Machine-learning estimates for materials that may not exist (not simulated directly).

crystal & symmetry & case & method & barrier height for migration [eV] \\
\hline
TiSn9O20 & C2/m, monoclinic & diffusion of interstitial Ti, ion charge: 3, path: the easiest & ML-r²SCAN on a learned potential's paths & 1.94 \\